Rough figures, taken from calculations and perturbed at random

crystal; system; theory; result
monoclinic HfO2; Sn occupying one Hf site paired with one C atom in place of a host O atom at nearest-neighbour distance; approximate HSE06; fixed-charge binding energy for C_O(+4) + Sn_Hf(0) → C_O–Sn_Hf(+4) 0.79 eV
α-Al2O3; Ge_Al substitutional defect and Ge substituting for Al on neighbouring sites; approximate HSE06; binding energy (positive if they attract) (Ge_Al(+1) + Ge_Al(+1) → Ge_Al–Ge_Al(+2)) -0.37 eV